Machine-learning estimates for materials that may not exist (not simulated directly).

| Crystal | Functional | Density [g/cm³] |
|---|---|---|
| melt-quenched amorphous (SiO2)0.79(TiO2)0.21 | an ML model of a learned potential | 2.37 |